ML-r²SCAN+rVV10 gives glassy 57SnO2-26ZnO-17WO3 (mol%) (remark: a learned potential made the glass) a formation energy relative to the pure elements of -1.82 eV atom⁻¹.
ML-r²SCAN+rVV10 predicts that glassy Al0.36Hf0.33Zr0.16La0.15O1.568N0.118 (remark: a learned potential made the glass) has a formation energy relative to the pure elements of -3.41 eV atom⁻¹.
ML-r²SCAN+rVV10 predicts that amorphous Si74H18Hf8 oxynitride with 44% N (remark: a learned potential made the glass) has a formation energy relative to the pure elements of -2.00 eV atom⁻¹.
ML-DFT (r2SCAN) gives melt-quenched amorphous Co72Mo15Zr13 (remark: a learned potential made the glass) a formation energy relative to the pure elements of 0.09 eV atom⁻¹.
ML-r²SCAN+rVV10 gives glassy 40HfO2-33TeO2-27TiO2 (mol%) (remark: a learned potential made the glass) a formation energy relative to the pure elements of -2.75 eV atom⁻¹.
ML-DFT (r2SCAN) predicts that melt-quenched amorphous Mg54Sr46 (remark: a learned potential made the glass) has a formation energy relative to the pure elements of 0.00 eV atom⁻¹.
ML-r²SCAN+rVV10 predicts that glassy Sb17Te7Se76 (remark: a learned potential made the glass) has a formation energy relative to the pure elements of -0.01 eV atom⁻¹.
ML-DFT (r2SCAN) gives melt-quenched amorphous Fe78B15Nb7 (remark: a learned potential made the glass) a formation energy relative to the pure elements of 0.07 eV atom⁻¹.
ML-r²SCAN+rVV10 gives glassy Sb29Ge26Se45 (remark: a learned potential made the glass) a formation energy relative to the pure elements of -0.09 eV atom⁻¹.
ML-r²SCAN+rVV10 gives amorphous Si29Se54S10Te7 (remark: a learned potential made the glass) a formation energy relative to the pure elements of -0.36 eV atom⁻¹.
ML-r²SCAN+rVV10 predicts that amorphous Ge52Si13Se35 (remark: a learned potential made the glass) has a formation energy relative to the pure elements of -0.04 eV atom⁻¹.
ML-r²SCAN+rVV10 gives glassy Sb21Si16Ge6S57 (remark: a learned potential made the glass) a formation energy relative to the pure elements of -0.40 eV atom⁻¹.
ML-r²SCAN+rVV10 gives amorphous Ge9In58S33 (remark: a learned potential made the glass) a formation energy relative to the pure elements of -0.32 eV atom⁻¹.
ML-r²SCAN+rVV10 predicts that glassy 44.6ZnO-30.1GeO2-21.8WO3-3.6Al2O3 (mol%) (remark: a learned potential made the glass) has a formation energy relative to the pure elements of -1.94 eV atom⁻¹.
ML-r²SCAN+rVV10 gives glassy Nb11Se89 (remark: a learned potential made the glass) a formation energy relative to the pure elements of -0.11 eV atom⁻¹.
ML-r²SCAN+rVV10 predicts that amorphous Ga51Sn32Zn17 oxide (remark: a learned potential made the glass) has a formation energy relative to the pure elements of -1.85 eV atom⁻¹.
ML-r²SCAN+rVV10 gives amorphous Hf92Lu8 oxide (remark: a learned potential made the glass) a formation energy relative to the pure elements of -3.74 eV atom⁻¹.
ML-r²SCAN+rVV10 predicts that glassy 64ZnO-19TeO2-17GeO2 (mol%) (remark: a learned potential made the glass) has a formation energy relative to the pure elements of -1.59 eV atom⁻¹.
ML-r²SCAN+rVV10 predicts that glassy Mg53As29Se18 (remark: a learned potential made the glass) has a formation energy relative to the pure elements of -0.78 eV atom⁻¹.
ML-DFT (r2SCAN) gives melt-quenched amorphous W73B22Ti5 (remark: a learned potential made the glass) a formation energy relative to the pure elements of 0.15 eV atom⁻¹.
ML-DFT (r2SCAN) gives melt-quenched amorphous Fe47Ni16B37 (remark: a learned potential made the glass) a formation energy relative to the pure elements of -0.05 eV atom⁻¹.
ML-r²SCAN+rVV10 predicts that glassy Ga0.96Al0.04O1.147N0.235 (remark: a learned potential made the glass) has a formation energy relative to the pure elements of -1.79 eV atom⁻¹.
ML-r²SCAN+rVV10 gives glassy 73ZnO-12.4Nb2O5-14.6SnO2 (mol%) (remark: a learned potential made the glass) a formation energy relative to the pure elements of -2.01 eV atom⁻¹.
ML-r²SCAN+rVV10 gives amorphous Zn55Ga37W8 oxide (remark: a learned potential made the glass) a formation energy relative to the pure elements of -1.83 eV atom⁻¹.
ML-r²SCAN+rVV10 predicts that glassy 48Nb2O5-40WO3-12In2O3 (mol%) (remark: a learned potential made the glass) has a formation energy relative to the pure elements of -2.54 eV atom⁻¹.
ML-r²SCAN+rVV10 predicts that glassy 44.8Ga2O3-40TiO2-15.2Ta2O5 (mol%) (remark: a learned potential made the glass) has a formation energy relative to the pure elements of -2.58 eV atom⁻¹.
ML-r²SCAN+rVV10 predicts that glassy 58.2HfO2-27.7Y2O3-14.2Al2O3 (mol%) (remark: a learned potential made the glass) has a formation energy relative to the pure elements of -3.70 eV atom⁻¹.
ML-r²SCAN+rVV10 gives amorphous Al60Mg19Ca13B8 oxide (remark: a learned potential made the glass) a formation energy relative to the pure elements of -3.15 eV atom⁻¹.
ML-r²SCAN+rVV10 gives glassy 63.3SnO2-26.5HfO2-8.2ZrO2-2Al2O3 (mol%) (remark: a learned potential made the glass) a formation energy relative to the pure elements of -2.44 eV atom⁻¹.
ML-r²SCAN+rVV10 gives glassy Al0.79Si0.21O1.488N0.078 (remark: a learned potential made the glass) a formation energy relative to the pure elements of -3.04 eV atom⁻¹.
ML-r²SCAN+rVV10 gives glassy 44.2SiO2-38.9HfO2-11.6ZrO2-5.3Nb2O5 (mol%) (remark: a learned potential made the glass) a formation energy relative to the pure elements of -3.26 eV atom⁻¹.
ML-DFT (r2SCAN) gives amorphous Co54B24Hf13Si9 (remark: a learned potential made the glass) a formation energy relative to the pure elements of -0.22 eV atom⁻¹.